ML-r2SCAN+rVV10 gives a-Sc38H62 (at.%, mass density 1.605 g cm⁻³) (remark: a learned potential made the glass) a modulus of elasticity in tension of 71 GPa. ML-r2SCAN+rVV10 predicts that a-Al0.69Zr0.31O0.694N0.641 (remark: a learned potential made the glass) has a modulus of elasticity in tension of 169 GPa. ML-r2SCAN+rVV10 gives a-(TiO2)0.883(B2O3)0.117 (remark: a learned potential made the glass) a modulus of elasticity in tension of 108 GPa. ML-r2SCAN+rVV10 gives a-Si19Sb14Te67 (at.%) (remark: a learned potential made the glass) a modulus of elasticity in tension of 18.1 GPa. ML-r2SCAN+rVV10 gives a-(Y2O3)0.626(HfO2)0.211(SiO2)0.163 (remark: a learned potential made the glass) a modulus of elasticity in tension of 115 GPa. ML-r2SCAN+rVV10 predicts that a-(Ta2O5)0.695(SiO2)0.22(TiO2)0.085 (remark: a learned potential made the glass) has a modulus of elasticity in tension of 88 GPa. ML-r2SCAN+rVV10 predicts that amorphous Al74Mo26 oxide (remark: a learned potential made the glass) has a modulus of elasticity in tension of 118 GPa. ML-r2SCAN+rVV10 gives a-Si0.63Ca0.37O0.832N0.532 (remark: a learned potential made the glass) a modulus of elasticity in tension of 106 GPa. ML-r2SCAN+rVV10 predicts that a-(In2O3)0.379(GeO2)0.524(CaO)0.097 (remark: a learned potential made the glass) has a modulus of elasticity in tension of 92 GPa. ML-r2SCAN+rVV10 gives amorphous Hf33Mg31Al30Zr6 oxide (remark: a learned potential made the glass) a modulus of elasticity in tension of 142 GPa. ML-r²SCAN gives Co56Mg21P23 metallic glass (at.%) (remark: a learned potential made the glass; the modulus is about 15% above a fully relaxed glass's) a modulus of elasticity in tension of 133 GPa. ML-r2SCAN+rVV10 predicts that a-Si54H46 (mass density 1.543 g cm⁻³) (remark: a learned potential made the glass) has a modulus of elasticity in tension of 33.5 GPa. ML-r2SCAN+rVV10 predicts that a-Hf17Te22Se61 (at.%) (remark: a learned potential made the glass) has a modulus of elasticity in tension of 24.3 GPa. ML-r2SCAN+rVV10 gives a-B76C4N20 (at.%, mass density 2.334 g cm⁻³) (remark: a learned potential made the glass) a modulus of elasticity in tension of 293 GPa. ML-r2SCAN+rVV10 gives a-As25Te45Se30 (at.%) (remark: a learned potential made the glass) a modulus of elasticity in tension of 17.1 GPa. ML-r2SCAN+rVV10 predicts that amorphous Te60Zn31Ga9 oxide (remark: a learned potential made the glass) has a modulus of elasticity in tension of 50.6 GPa.